ML estimates for possibly hypothetical materials (not simulated directly)

La₃S₄/indium arsenide (001) contact | ML-DFT-r2SCAN | interfacial energy σ: 0.4 J m⁻²
Sc₂Pt/AlGaN₂(101̄0) contact | ML-DFT-r2SCAN | interfacial energy σ: -0.9 J m⁻²
YAu/InGaP₂(001) contact | ML-DFT-r2SCAN | interfacial energy σ: -0.7 J m⁻²
triiron silicide/silicon(001) contact, with segregated Se | ML-DFT-r2SCAN | interfacial energy σ: 2.0 J m⁻²
Hf₅Sn₃/AlGaAs₂(001) contact | ML-DFT-r2SCAN | interfacial energy σ: 0.2 J m⁻²
NbRh/gallium nitride (0001̄) contact | ML-DFT-r2SCAN | interfacial energy σ: 0.7 J m⁻²
La on GaAs(001) | ML-DFT-r2SCAN | interfacial energy σ: -3.9 J m⁻²
ScRe₂/4H-SiC(0001) contact | ML-DFT-r2SCAN | interfacial energy σ: 0.8 J m⁻²
Nb₆C₅/InGaAs₂(110) contact | ML-DFT-r2SCAN | interfacial energy σ: 1.2 J m⁻²
Ti₂Ga₃/In₂AsP(001) contact | ML-DFT-r2SCAN | interfacial energy σ: 0.5 J m⁻²
VIr₃/InGaP₂(110) contact | ML-DFT-r2SCAN | interfacial energy σ: 0.9 J m⁻²
WB2 on Si(110) | ML-DFT-r2SCAN | interfacial energy σ: 1.5 J m⁻²
cobalt disilicide/cadmium telluride (110) contact | ML-DFT-r2SCAN | interfacial energy σ: 1.6 J m⁻²
LaPt5 on c-BN(001) | ML-DFT-r2SCAN | interfacial energy σ: 3.7 J m⁻²
Sc₃RuC₄/aluminum nitride (0001) contact | ML-DFT-r2SCAN | interfacial energy σ: 1.5 J m⁻²
Ni₃Ge/Cd₂SeTe(001) contact | ML-DFT-r2SCAN | interfacial energy σ: 1.1 J m⁻²